ML estimates for materials that may not exist (not calculations)

At the ML-r2SCAN level, LiAlB4C4 (P-1) (remark: without LO-TO splitting) shows a highest zone-center phonon frequency of 1277 cm-1.
According to ML-r2SCAN+rVV10, AgGaSeS (#9) (remark: without LO-TO splitting) has a highest zone-center phonon frequency of 349 cm-1.
At the ML-r2SCANh level, Sr<sub>3</sub>BeCd<sub>2</sub>PoO<sub>9</sub> (#36) (remark: without LO-TO splitting) shows a highest zone-center phonon frequency of 835 cm-1.
At the ML-r2SCAN+U level, CaVAs<sub>2</sub>O<sub>7</sub> (#14) (remark: without LO-TO splitting) shows a highest zone-center phonon frequency of 965 cm-1.
According to ML-r2SCAN+rVV10, ordered ZnTe<sub>0.75</sub>Se<sub>0.25</sub> (#160) (remark: without LO-TO splitting) has a highest zone-center phonon frequency of 215 cm-1.
According to ML-r2SCAN, Y4Ag3Ga (R-3m) (remark: without LO-TO splitting) has a highest zone-center phonon frequency of 171 cm-1.
According to ML-r2SCAN+rVV10, PO2F (P212121) (remark: without LO-TO splitting) has a highest zone-center phonon frequency of 1329 cm-1.
According to ML-r2SCAN, GaCr2 (Fd-3m) (remark: without LO-TO splitting) has a highest zone-center phonon frequency of 292 cm-1.
According to ML-r2SCAN, La<sub>6</sub>Mg<sub>2</sub>Zn<sub>2</sub>O<sub>13</sub> (#15) (remark: without LO-TO splitting) has a highest zone-center phonon frequency of 660 cm-1.
At the ML-r2SCAN level, Cr<sub>2</sub>Ga<sub>6</sub>PtRh<sub>4</sub> (#2) (remark: without LO-TO splitting) shows a highest zone-center phonon frequency of 261 cm-1.
According to ML-r2SCAN, Ti<sub>5</sub>V<sub>2</sub>Au<sub>2</sub>C<sub>4</sub> (#166) (remark: without LO-TO splitting) has a highest zone-center phonon frequency of 681 cm-1.
At the ML-r2SCAN level, Na<sub>4</sub>Ge<sub>2</sub>Si<sub>3</sub>O<sub>12</sub> (#167) (remark: without LO-TO splitting) shows a highest zone-center phonon frequency of 1072 cm-1.
At the ML-r2SCAN level, tetragonal PtO (remark: without LO-TO splitting) shows a highest zone-center phonon frequency of 646 cm-1.
According to ML-r2SCAN, ZnAl<sub>2</sub>SiO<sub>6</sub> (#15) (remark: without LO-TO splitting) has a highest zone-center phonon frequency of 1097 cm-1.
According to ML-r2SCAN, BaMn<sub>2</sub>O<sub>4</sub>(O<sub>2</sub>)<sub>2</sub> (#70) (remark: without LO-TO splitting) has a highest zone-center phonon frequency of 1005 cm-1.
According to ML-r2SCAN+rVV10, Rb2CeBr6 (P-3m1) (remark: without LO-TO splitting) has a highest zone-center phonon frequency of 213 cm-1.
At the ML-r2SCAN level, Na<sub>2</sub>Tl<sub>3</sub>InCu<sub>3</sub>F<sub>14</sub> (#2) (remark: without LO-TO splitting) shows a highest zone-center phonon frequency of 524 cm-1.
According to ML-r2SCAN, Nd<sub>6</sub>MoO<sub>12</sub> (#148) (remark: without LO-TO splitting) has a highest zone-center phonon frequency of 744 cm-1.
At the ML-r2SCAN level, BaB<sub>2</sub>O<sub>4</sub> (#56) (remark: without LO-TO splitting) shows a highest zone-center phonon frequency of 1464 cm-1.
At the ML-r2SCAN+rVV10 level, RbYbS<sub>2</sub> (#166) (remark: without LO-TO splitting) shows a highest zone-center phonon frequency of 268 cm-1.
At the ML-r2SCAN level, Lu<sub>3</sub>NbO<sub>7</sub> (#20) (remark: without LO-TO splitting) shows a highest zone-center phonon frequency of 883 cm-1.
According to ML-r2SCAN0, BaAu2F8 (I-4) (remark: without LO-TO splitting) has a highest zone-center phonon frequency of 639 cm-1.
At the ML-r2SCAN level, FrCaAlF<sub>6</sub> (#143) (remark: without LO-TO splitting) shows a highest zone-center phonon frequency of 630 cm-1.
At the ML-r2SCAN+U level, MgCrV(PO<sub>4</sub>)<sub>2</sub>F<sub>2</sub> (#1) (remark: without LO-TO splitting) shows a highest zone-center phonon frequency of 1124 cm-1.
According to ML-r2SCAN+U, TbCrNi29Ir3O38 (C2/c) (remark: without LO-TO splitting) has a highest zone-center phonon frequency of 634 cm-1.
According to ML-r2SCAN, Sr<sub>5</sub>Zn<sub>2</sub>Bi<sub>2</sub>As<sub>2</sub> (#143) (remark: without LO-TO splitting) has a highest zone-center phonon frequency of 212 cm-1.
At the ML-r2SCAN level, BaHf2B2O8 (Pnma) (remark: without LO-TO splitting) shows a highest zone-center phonon frequency of 1139 cm-1.
According to ML-r2SCAN, Cs<sub>6</sub>Na<sub>3</sub>F<sub>2</sub> (#127) (remark: without LO-TO splitting) has a highest zone-center phonon frequency of 228 cm-1.
According to ML-r2SCAN+rVV10, Ag<sub>3</sub>Bi<sub>3</sub>MnS<sub>8</sub> (#166) (remark: without LO-TO splitting) has a highest zone-center phonon frequency of 278 cm-1.
According to ML-r2SCAN+U, Ca2HfVO6 (P21/c) (remark: without LO-TO splitting) has a highest zone-center phonon frequency of 796 cm-1.
At the ML-r2SCAN level, Co5Si2 (P41212) (remark: without LO-TO splitting) shows a highest zone-center phonon frequency of 420 cm-1.
According to ML-r2SCAN, HfGaCuNiAu<sub>4</sub> (#190) (remark: without LO-TO splitting) has a highest zone-center phonon frequency of 214 cm-1.